Machine-learning estimates, not calculations

tetragonal SrS2 (112) covered by tetragonal Sn (100) was studied in ML-predicted r2SCAN+rVV10 (remark: this method failed a lab check: work of separation), where its work of separation equals 0.63 J/m².